Surrogate-model predictions for possibly hypothetical materials

Calculations on SrZrO3/KTaO3 on BiScO3(001) with an ML model of a dielectric-dependent hybrid + spin-orbit coupling (remark: this method failed a lab check) yield an Ec(KTaO3) - Ec(SrZrO3) of -1.9 eV.

With an ML model of a dielectric-dependent hybrid + spin-orbit coupling, we obtain for β-Al0.75In0.5Ga0.75O3/β-(Al0.375Ga0.625)2O3 on β-Ga2O3(010) (remark: this method failed a lab check) an Ec(β-Al0.75Ga1.25O3) - Ec(β-Al0.75In0.5Ga0.75O3) of 0.8 eV.

With an ML model of a dielectric-dependent hybrid + spin-orbit coupling, we obtain for NaSbO3/Ba0.5Pb0.5TiO3 on SrHf0.5Sn0.5O3(001) (remark: this method failed a lab check) an Ec(Ba0.5Pb0.5TiO3) - Ec(NaSbO3) of 1.2 eV.

With an ML model of a dielectric-dependent hybrid + spin-orbit coupling, we obtain for LaScO3/BaZr0.75Hf0.25O3 on KTaO3(001) (remark: this method failed a lab check) an Ec(BaZr0.75Hf0.25O3) - Ec(LaScO3) of -1.4 eV.

With an ML model of a dielectric-dependent hybrid + spin-orbit coupling, we obtain for β-Al0.5In0.5GaO3/β-In0.25Ga1.75O3 on β-Al0.5Ga1.5O3(010) (remark: this method failed a lab check) an Ec(β-In0.25Ga1.75O3) - Ec(β-Al0.5In0.5GaO3) of -0.1 eV.

With an ML model of a dielectric-dependent hybrid + spin-orbit coupling, we obtain for BaSn0.5Ge0.5O3/BaTiO3 on CaZrO3(001) (remark: this method failed a lab check) an Ec(BaTiO3) - Ec(BaSn0.5Ge0.5O3) of 1.5 eV.

Calculations on CaTiO3/KTa0.25Sb0.75O3 on BiScO3(001) with an ML model of a dielectric-dependent hybrid + spin-orbit coupling (remark: this method failed a lab check) yield an Ec(KTa0.25Sb0.75O3) - Ec(CaTiO3) of -1.4 eV.

With an ML model of a dielectric-dependent hybrid + spin-orbit coupling, we obtain for KNbO3/SrZrO3 on AgSbO3(001) (remark: this method failed a lab check) an Ec(SrZrO3) - Ec(KNbO3) of 2.6 eV.

With an ML model of a dielectric-dependent hybrid + spin-orbit coupling, we obtain for β-(Al0.25Ga0.75)2O3/β-(Al0.625Ga0.375)2O3 on β-Al0.75Ga1.25O3(010) (remark: this method failed a lab check) an Ec(β-Al1.25Ga0.75O3) - Ec(β-Al0.5Ga1.5O3) of 0.8 eV.

With an ML model of a dielectric-dependent hybrid + spin-orbit coupling, we obtain for SrGeO3/PbZr0.25Ti0.75O3 on SrTiO3(001) (remark: this method failed a lab check) an Ec(PbZr0.25Ti0.75O3) - Ec(SrGeO3) of 1.3 eV.

Calculations on K0.5Na0.5TaO3/SrTiO3 on SrSnO3(001) with an ML model of a dielectric-dependent hybrid + spin-orbit coupling (remark: this method failed a lab check) yield an Ec(SrTiO3) - Ec(K0.5Na0.5TaO3) of -0.1 eV.

With an ML model of a dielectric-dependent hybrid + spin-orbit coupling, we obtain for BiSc0.5In0.5O3/CaSnO3 on LaInO3(001) (remark: this method failed a lab check) an Ec(CaSnO3) - Ec(BiSc0.5In0.5O3) of -0.6 eV.

Calculations on KTaO3/BaZrO3 on LaScO3(001) with an ML model of a dielectric-dependent hybrid + spin-orbit coupling (remark: this method failed a lab check) yield an Ec(BaZrO3) - Ec(KTaO3) of 1.3 eV.

Calculations on β-AlIn0.25Ga0.75O3/β-(Al0.125Sc0.875)2O3 on β-Ga2O3(−201) with an ML model of a dielectric-dependent hybrid + spin-orbit coupling (remark: this method failed a lab check) yield an Ec(β-Al0.25Sc1.75O3) - Ec(β-AlIn0.25Ga0.75O3) of 0.7 eV.

Calculations on KTaO3/PbZr0.75Ti0.25O3 on LaAlO3(001) with an ML model of a dielectric-dependent hybrid + spin-orbit coupling (remark: this method failed a lab check) yield an Ec(PbZr0.75Ti0.25O3) - Ec(KTaO3) of 0.4 eV.

Calculations on PbZr0.75Sn0.25O3/PbZrO3 on La0.5Bi0.5In0.5Y0.5O3(001) with an ML model of a dielectric-dependent hybrid + spin-orbit coupling (remark: this method failed a lab check) yield an Ec(PbZrO3) - Ec(PbZr0.75Sn0.25O3) of 0.2 eV.

With an ML model of a dielectric-dependent hybrid + spin-orbit coupling, we obtain for β-(Al0.625Ga0.375)2O3/β-(Al0.375Ga0.625)2O3 on β-Al0.5In0.25Ga1.25O3(−201) (remark: this method failed a lab check) an Ec(β-Al0.75Ga1.25O3) - Ec(β-Al1.25Ga0.75O3) of -0.4 eV.

Calculations on NaTa0.5Sb0.5O3/K0.5Ag0.5NbO3 on KNbO3(001) with an ML model of a dielectric-dependent hybrid + spin-orbit coupling (remark: this method failed a lab check) yield an Ec(K0.5Ag0.5NbO3) - Ec(NaTa0.5Sb0.5O3) of -1.3 eV.

Calculations on β-Al1.25In0.5Ga0.25O3/β-(Al0.375Ga0.625)2O3 on β-Al1.5In0.25Ga0.25O3(010) with an ML model of a dielectric-dependent hybrid + spin-orbit coupling (remark: this method failed a lab check) yield an Ec(β-Al0.75Ga1.25O3) - Ec(β-Al1.25In0.5Ga0.25O3) of 0.5 eV.

Calculations on Ba0.5Pb0.5ZrO3/Ba0.5Pb0.5Zr0.75Hf0.25O3 on K0.5Na0.5Ta0.25Nb0.75O3(001) with an ML model of a dielectric-dependent hybrid + spin-orbit coupling (remark: this method failed a lab check) yield an Ec(Ba0.5Pb0.5Zr0.75Hf0.25O3) - Ec(Ba0.5Pb0.5ZrO3) of -0.1 eV.

With an ML model of a dielectric-dependent hybrid + spin-orbit coupling, we obtain for LaGa0.75Sc0.25O3/La0.5Bi0.5GaO3 on SrTiO3(001) (remark: this method failed a lab check) an Ec(La0.5Bi0.5GaO3) - Ec(LaGa0.75Sc0.25O3) of -1.6 eV.

With an ML model of a dielectric-dependent hybrid + spin-orbit coupling, we obtain for Ba0.5Ca0.5Hf0.25Sn0.75O3/YGaO3 on GdScO3(001) (remark: this method failed a lab check) an Ec(YGaO3) - Ec(Ba0.5Ca0.5Hf0.25Sn0.75O3) of 1.1 eV.

With an ML model of a dielectric-dependent hybrid + spin-orbit coupling, we obtain for La0.5Y0.5Al0.75Sc0.25O3/La0.5Bi0.5Al0.5Ga0.5O3 on LaScO3(001) (remark: this method failed a lab check) an Ec(La0.5Bi0.5Al0.5Ga0.5O3) - Ec(La0.5Y0.5Al0.75Sc0.25O3) of -2.0 eV.

Calculations on CaHfO3/LaLuO3 on KTa0.5Nb0.5O3(001) with an ML model of a dielectric-dependent hybrid + spin-orbit coupling (remark: this method failed a lab check) yield an Ec(LaLuO3) - Ec(CaHfO3) of 0.8 eV.

With an ML model of a dielectric-dependent hybrid + spin-orbit coupling, we obtain for β-(In0.25Ga0.75)2O3/β-(Al0.125Ga0.875)2O3 on β-Al0.5In0.5GaO3(010) (remark: this method failed a lab check) an Ec(β-Al0.25Ga1.75O3) - Ec(β-In0.5Ga1.5O3) of 0.6 eV.

With an ML model of a dielectric-dependent hybrid + spin-orbit coupling, we obtain for β-Al0.75In0.5Ga0.75O3/β-Al0.75In0.25GaO3 on β-Al0.25In0.25Ga1.5O3(010) (remark: this method failed a lab check) an Ec(β-Al0.75In0.25GaO3) - Ec(β-Al0.75In0.5Ga0.75O3) of 0.5 eV.

With an ML model of a dielectric-dependent hybrid + spin-orbit coupling, we obtain for SrHf0.5Sn0.5O3/LaScO3 on SrTiO3(001) (remark: this method failed a lab check) an Ec(LaScO3) - Ec(SrHf0.5Sn0.5O3) of 0.0 eV.

Calculations on LaIn0.5Y0.5O3/LaAl0.25Sc0.75O3 on SrTiO3(001) with an ML model of a dielectric-dependent hybrid + spin-orbit coupling (remark: this method failed a lab check) yield an Ec(LaAl0.25Sc0.75O3) - Ec(LaIn0.5Y0.5O3) of -0.1 eV.

With an ML model of a dielectric-dependent hybrid + spin-orbit coupling, we obtain for β-(Al0.625Ga0.375)2O3/β-Al1.25In0.25Ga0.5O3 on β-Al1.25Ga0.75O3(−201) (remark: this method failed a lab check) an Ec(β-Al1.25In0.25Ga0.5O3) - Ec(β-Al1.25Ga0.75O3) of -0.4 eV.

Calculations on Ba0.5Pb0.5HfO3/Sr0.5Pb0.5SnO3 on Ba0.5Pb0.5Hf0.25Sn0.75O3(001) with an ML model of a dielectric-dependent hybrid + spin-orbit coupling (remark: this method failed a lab check) yield an Ec(Sr0.5Pb0.5SnO3) - Ec(Ba0.5Pb0.5HfO3) of -1.4 eV.

Calculations on LaGaO3/KTa0.25Nb0.75O3 on PbTiO3(001) with an ML model of a dielectric-dependent hybrid + spin-orbit coupling (remark: this method failed a lab check) yield an Ec(KTa0.25Nb0.75O3) - Ec(LaGaO3) of -2.6 eV.

Calculations on Ba0.5Pb0.5Zr0.5Ti0.5O3/SrSn0.25Ti0.75O3 on SrZr0.5Ti0.5O3(001) with an ML model of a dielectric-dependent hybrid + spin-orbit coupling (remark: this method failed a lab check) yield an Ec(SrSn0.25Ti0.75O3) - Ec(Ba0.5Pb0.5Zr0.5Ti0.5O3) of -0.4 eV.